Estimated by a model fitted to DFT

We ran surrogate r2SCAN+rVV10 on the Os(10-11)/ScGe(001) interface and found that its work of separation is 4.03 J/m2.
We ran surrogate r2SCAN+rVV10 on a Zn(0001) coating on RuO$_2$(110) (rutile type) (remark: this method has passed no lab check, and failed one on pairs that react) and found that its work of separation is 1.6 J/m2.
When a RuAl(110) coating on NiSi$_2$(110) (fluorite type) is calculated with surrogate r2SCAN+rVV10 (remark: this method has passed no lab check, and failed one on pairs that react), the work of separation is 4.12 J/m2.
When a Mo(110) coating on PbWO$_4$(101) (scheelite type) is calculated with surrogate r2SCAN+rVV10 (remark: this method failed a lab check: a work of adhesion's change between two substrates), the work of separation is 0.85 J/m2.
We ran surrogate r2SCAN+rVV10 on I-42d CuAlTe2(110) on I-42d CdSnAs2(110) and found that its work of separation is 1.18 J/m2.
When P21/c MoO2(010) on P63/mmc Ta4AlC3(0001) is calculated with surrogate r2SCAN+rVV10, the work of separation is 3.81 J/m2.
We ran surrogate r2SCAN+rVV10 on the BP(110)/OsSb$_2$(110) interface and found that its work of separation is 1.9 J/m2.
When an Al$_3$Sc(111) coating on TiN(110) (rock salt type) is calculated with surrogate r2SCAN+rVV10 (remark: this method has passed no lab check, and failed one on pairs that react), the work of separation is 2.71 J/m2.
We ran surrogate r2SCAN+rVV10 on the Lu(10-11)/CaBr$_2$(100) interface (remark: this method failed a lab check: work of separation) and found that its work of separation is 0.8 J/m2.
When P3121 BaZnO2(10-10) on Pnma Ca3SiO(110) is calculated with surrogate r2SCAN+rVV10, the work of separation is 1.56 J/m2.
When the TaNi$_3$(100)/Ag(111) interface is calculated with surrogate r2SCAN+rVV10, the work of separation is 2.99 J/m2.
When the V$_3$Si(100)/SnO$_2$(100) interface is calculated with surrogate r2SCAN+rVV10 (remark: this method failed a lab check: work of separation), the work of separation is 3.65 J/m2.
When the Zr$_5$Al$_3$C(0001)/Zr(0001) interface is calculated with surrogate r2SCAN+rVV10, the work of separation is 3.69 J/m2.
We ran surrogate r2SCAN+rVV10 on R-3m PdCoO2(01-12) on R-3 CaSnO3(01-12) (remark: this method failed a lab check: work of separation) and found that its work of separation is 1.39 J/m2.
When the TbTe(100)/CuAl$_2$(110) interface is calculated with surrogate r2SCAN+rVV10, the work of separation is 1.24 J/m2.
When the RuAl(111)/YGa$_2$(10-11) interface is calculated with surrogate r2SCAN+rVV10, the work of separation is 3.84 J/m2.
When the Cr(100)/LaMg$_3$(110) interface is calculated with surrogate r2SCAN+rVV10, the work of separation is 2.24 J/m2.
When the Nb(110)/ZnGeN$_2$(010) interface is calculated with surrogate r2SCAN+rVV10 (remark: this method failed a lab check: work of separation), the work of separation is 3.22 J/m2.
When the HfN(100)/ZnIn$_2$Se$_4$(001) interface is calculated with surrogate r2SCAN+rVV10 (remark: this method failed a lab check: work of separation), the work of separation is 1.58 J/m2.
When the SrPd$_5$(10-10)/MgB$_2$(0001) interface is calculated with surrogate r2SCAN+rVV10, the work of separation is 3.77 J/m2.
When the TiTe$_2$(0001)/K(111) interface is calculated with surrogate r2SCAN+rVV10, the work of separation is 0.87 J/m2.
We ran surrogate r2SCAN+rVV10 on I4/mcm Fe2B(101) on Fm-3m PbF2(111) (remark: this method failed a lab check: work of separation) and found that its work of separation is 0.92 J/m2.
We ran surrogate r2SCAN+rVV10 on the NbPd$_3$(101)/tetragonal MoO$_2$(100) interface and found that its work of separation is 2.98 J/m2.
When the ZrRu(110)/PrH$_2$(111) interface is calculated with surrogate r2SCAN+rVV10, the work of separation is 2.31 J/m2.
We ran surrogate r2SCAN+rVV10 on the FeAl$_6$(001)/Cr$_3$Si(111) interface and found that its work of separation is 4.1 J/m2.
We ran surrogate r2SCAN+rVV10 on the Zr(0001)/SnO$_2$(101) interface (remark: this method failed a lab check: work of separation) and found that its work of separation is 6.11 J/m2.
When the Li$_3$P(0001)/hexagonal CdSe(0001)A interface is calculated with surrogate r2SCAN+rVV10, the work of separation is 1.14 J/m2.
We ran surrogate r2SCAN+rVV10 on Fm-3m CoSi2(110) on P63/mmc Mg(10-10) and found that its work of separation is 2.43 J/m2.
We ran surrogate r2SCAN+rVV10 on Ce(001) on Zr-ended Zr2SnC(0001) (211 MAX structure) (remark: this method has passed no lab check, and failed one on pairs that react) and found that its work of separation is 2.62 J/m2.
When the Cu$_6$Sn$_5$(100)/RhF$_3$(10-14) interface is calculated with surrogate r2SCAN+rVV10 (remark: this method failed a lab check: work of separation), the work of separation is 2.54 J/m2.
When Fm-3m Mg2Si(111) on F-43m AlP(111)A is calculated with surrogate r2SCAN+rVV10, the work of separation is 1.3 J/m2.
When the TaB$_2$(10-12)/LaMg$_2$(100) interface is calculated with surrogate r2SCAN+rVV10, the work of separation is 3.44 J/m2.